ZnBiS₂F (space group No. 129) by ML-r²SCAN shifted to the HSE06 gap with spin–orbit coupling -> direct optical absorption coefficient α at λ = 589 nm 35.4 per μm